1. CdS0.375Se0.5625Te0.0625/Hg0.125Zn0.875Se0.1875Te0.8125 on GaSb(001): ML-HSE06+SOC (remark: this method failed a lab check) Ev(CdS0.375Se0.5625Te0.0625) - Ev(Hg0.125Zn0.875Se0.1875Te0.8125) -0.8 eV
2. RhBi in contact with InP(100): ML-r2SCAN with HSE06 band edges (remark: this method failed a lab check) n-type SBH 0.4 eV
3. PdGa on GaN(0001): ML-r2SCAN with HSE06 band edges (remark: this method failed a lab check) n-type SBH 1.2 eV
4. CaCu2GeS4 (space group P3_221), Cu_Ge defect: ML-r2SCAN with HSE06 band edges (remark: further charges may be stable) (0/-) acceptor level above the valence band 0.8 eV
5. In0.4375Al0.5625As0.4375Sb0.5625/ZnTe on MgS0.3125Te0.6875(001): ML-HSE06+SOC (remark: this method failed a lab check) Ec(ZnTe) - Ec(In0.4375Al0.5625As0.4375Sb0.5625) 0.5 eV
6. In0.125Al0.875As0.25Sb0.75/GaAs1−xSbx (x = 0.75) heterostructure (substrate: GaSb(001)): ML-HSE06+SOC (remark: this method failed a lab check) Ev(In0.125Al0.875As0.25Sb0.75) - Ev(GaAs0.25Sb0.75) -0.5 eV
7. MgInS2Cl (space group C2/m): ML-r2SCAN+rVV10, averaged at 300 K ⟨mh*⟩ 1.7 m_e
8. CaCu4Pd (space group I4mm): ML-r²SCAN direction-averaged coefficient of linear thermal expansion (CLTE) at 300 K 15 ×10⁻⁶ K⁻¹
9. Ru(SO4)(OH) (space group C2/c): ML-r²SCAN total (electronic + ionic) dielectric constant 13
10. Ba3Mn3N5 (space group P-1): ML-r²SCAN total (electronic + ionic) dielectric constant 24
11. Na2Bi2Pd2Se5O (space group P-1): ML-r2SCAN+rVV10 predicted band-gap energy 0.8 eV
12. Al2SbP (space group P-4m2): ML-r2SCAN+rVV10 mh 0.4 m_e
13. TmBi15Br48 (space group Cm): ML-HSE06+D3 (remark: 4f levels left out) predicted band-gap energy 3.4 eV
14. InP(110) on a LaGa2(10-11) substrate: ML-r2SCAN+rVV10 (remark: this method failed a lab check) ideal work of separation 1.6 J/m²
15. Ti (space group P63/mmc), dilute Ru solute: ML-r²SCAN solution energy relative to the elemental solute -0.2 eV
16. BaxPb1−xTiO3 (x = 0.5)/AgTaO3 heterostructure (substrate: BaTiO3(001)): an ML model of a dielectric-dependent hybrid+SOC (remark: this method failed a lab check) Ec(AgTaO3) - Ec(Ba0.5Pb0.5TiO3) 0.4 eV
17. Al16As15Te (space group I-43m): ML-r2SCAN, quasi-harmonic to first order average linear CTE at 300 K (r2SCAN) 5 ×10⁻⁶ K⁻¹
18. TiN(001) on a MgCO3(10−14) (calcite structure) substrate: ML-r2SCAN+rVV10 with HSE06 band edges n-type SBH 1.4 eV
19. NaLi2Mg5Ag7Pb5Se20 (space group C2), neutral Ag vacancy, Ag-rich: ML-r2SCAN+rVV10 E_f 0.9 eV
20. film of largely disordered NiSr on Al2O3, with 2 O/nm² at the interface: ML-r²SCAN (remark: a learned potential made the glass; this method failed a lab check) effective work function of the metal on the dielectric 3.1 eV
21. Ca4Sb2O (space group I4/mmm), Ge_Sb defect: ML-HSE (remark: further charges may be stable) (0/-) acceptor level above the valence band 0.3 eV
22. bismuth ferrite (space group R-3c), (10-14) face, from the bulk band edges: ML-HSE IP 6.6 eV
23. CoSi(110)/RuGe(100) interface: ML-r2SCAN+rVV10 with HSE06 band edges (remark: this method failed a lab check) n-type SBH 0.3 eV
24. Zr4CON2 (space group C2/c): ML-r²SCAN resistivity ρ at 300 K 26 μΩ cm
25. Ra2BN2Cl (space group R-3), (11-20) face: ML-r²SCAN IP 2.7 eV
26. MgAl3SiP5 (space group P1), P_i defect: ML-r2SCAN with HSE06 band edges (remark: further charges may be stable) (0/-) acceptor level above the valence band 1.4 eV
27. AgTiVO5 (space group P-1), Sc_Ag defect: ML-r2SCAN with HSE06 band edges (remark: further charges may be stable) (+/0) donor level above the valence band 2.7 eV
28. LaNi2P4 (space group I4/mmm): ML-r²SCAN resistivity ρ at 300 K 39 μΩ cm
29. amorphous Sn43Zn39Sc18 oxide: ML-r2SCAN+rVV10 (remark: a learned potential made the glass) mass density ρm 5.9 g/cm³
30. BaLaAlO4 (space group P2_1/m): ML-r2SCAN and HSE06 total (electronic + ionic) dielectric constant 19
31. Pd(110)/Xe(111) interface: ML-r2SCAN+rVV10 with HSE06 band edges (remark: this method failed a lab check) n-type SBH 3.0 eV
32. EuTl2 (space group P6_3/mmc): ML-GGA-PBEsol resistivity ρ at 300 K 35 μΩ cm